Estimated by a model fitted to DFT

Calculations on a film of Ce(001) on ZnO(112̄0) with ML-r2SCAN+rVV10 (remark: this method failed a lab check: a work of adhesion's change between two substrates) yield a W_sep of 2.42 J m-2.
With ML-r2SCAN+rVV10, we obtain for a film of Rh(111) on Ta-terminated ε-TaN-structured TaN(0001) (remark: this method has passed no lab check, and failed one on pairs that react) a W_sep of 6.81 J m-2.
Calculations on CdF₂(111) grown on CrBr₃(0001) with ML-r2SCAN+rVV10 yield a W_sep of 0.31 J m-2.
With ML-r2SCAN+rVV10, we obtain for Pb(111) on HfN(110) (rock salt structure) (remark: this method has passed no lab check, and failed one on pairs that react) a W_sep of 1.99 J m-2.
Calculations on WN(101̄0) grown on Co₂MnSi(110) with ML-r2SCAN+rVV10 yield a W_sep of 2.29 J m-2.
With ML-r2SCAN+rVV10, we obtain for C2/c Pd5B2(100) on Fm-3m InTe(110) a W_sep of 2.02 J m-2.
With ML-r2SCAN+rVV10, we obtain for YSe(100) grown on CuAl(101̄) a W_sep of 1.66 J m-2.
Calculations on HfRu(110) grown on ScSi(010) with ML-r2SCAN+rVV10 yield a W_sep of 2.67 J m-2.
Calculations on PdCu₃(110) grown on Ag₂MoO₄(110) with ML-r2SCAN+rVV10 (remark: this method failed a lab check: work of separation) yield a W_sep of 1.95 J m-2.
Calculations on P63/mmc Os(0001) on I4/mmm In(110) with ML-r2SCAN+rVV10 yield a W_sep of 2.97 J m-2.
Calculations on Ti₆Ge₅(110) grown on Ta₄AlC₃(0001) with ML-r2SCAN+rVV10 yield a W_sep of 4.39 J m-2.
With ML-r2SCAN+rVV10, we obtain for SrNbO₃(100) grown on ScSe(100) a W_sep of 1.01 J m-2.
With ML-r2SCAN+rVV10, we obtain for Sb(0001) grown on Bi₂Al₄O₉(010) (remark: this method failed a lab check: work of separation) a W_sep of 0.18 J m-2.
With ML-r2SCAN+rVV10, we obtain for In(001) grown on tetragonal MoO₂(100) a W_sep of 0.75 J m-2.
With ML-r2SCAN+rVV10, we obtain for Ir(110) grown on CoSn(202̄1) a W_sep of 3.86 J m-2.
Calculations on Fm-3m ThN(100) on Fd-3m MgAl2O4(100) with ML-r2SCAN+rVV10 (remark: this method failed a lab check: work of separation) yield a W_sep of 2.42 J m-2.
With ML-r2SCAN+rVV10, we obtain for TiTe₂(0001) grown on c-BN(110) (remark: this method failed a lab check: work of separation) a W_sep of 0.29 J m-2.
With ML-r2SCAN+rVV10, we obtain for HfSi(110) grown on Ti₃AlC(100) a W_sep of 3.12 J m-2.
With ML-r2SCAN+rVV10, we obtain for CoPt(001) grown on AgAlTe₂(101) (remark: this method failed a lab check: work of separation) a W_sep of 2.35 J m-2.
With ML-r2SCAN+rVV10, we obtain for ZnPdF₆(0001) grown on TeO₃(0001) a W_sep of 1.5 J m-2.
With ML-r2SCAN+rVV10, we obtain for Cu(110) grown on CuInS₂(103) (remark: this method failed a lab check: work of separation) a W_sep of 1.9 J m-2.
Calculations on CaWO₄(001) grown on Sr₂Ta₂O₇(010) with ML-r2SCAN+rVV10 yield a W_sep of 0.47 J m-2.
With ML-r2SCAN+rVV10, we obtain for NiSi(011) grown on MgWO₄(010) (remark: this method failed a lab check: work of separation) a W_sep of 0.93 J m-2.
Calculations on Pt₂Ge₃(100) grown on IrGe₄(0001) with ML-r2SCAN+rVV10 yield a W_sep of 2.52 J m-2.